Approximate values: calculated results with some random noise added.

Property: segregation energy from bulk Si; system: a substitutional Zn impurity (Ge or Si site) at the Ge-on-Si(001) interface (1.69×10¹⁴ per cm²); approximate r²SCAN value: -0.8 eV.
For the segregation energy from bulk GaAs of interfacial In occupying Al or Ga lattice sites in the Al₀.₂₅Ga₀.₇₅As/GaAs(001) heterostructure (1.56×10¹⁴ per cm²), approximate r²SCAN yields about -0.03 eV.
The segregation energy from bulk GaN obtained with approximate HSE06 for Se in place of N at the interface of AlN on GaN(0001) (2.85×10¹⁴ per cm²) is about 0.01 eV.
Approximate HSE06 puts the segregation energy from bulk Si₀.₅Ge₀.₅ for interstitial Cu at the Si₀.₅Ge₀.₅/Ge(001) interface (1.55×10¹⁴ per cm²) (remark: another sort of site lies lower; the alloy is an ordered stand-in) at 0.00 eV.
The segregation energy from bulk Ge obtained with approximate HSE06 for the O interstitial at the interface between Ge and the Si(110) substrate (1.59×10¹⁴ per cm²) is about -1.5 eV.
With the approximate r²SCAN functional, the segregation energy from bulk In₀.₅Al₀.₅P for an interfacial B impurity occupying the Al, Ga or In site in the In₀.₅Al₀.₅P-on-In₀.₅Ga₀.₅P(001) heterostructure (1.55×10¹⁴ per cm²) works out to -0.10 eV.
Modelling F_i at the In₀.₅Ga₀.₅P/GaAs(001) heterointerface (1.56×10¹⁴ per cm²) with approximate HSE06, one finds that the segregation energy from bulk GaAs is -0.25 eV.
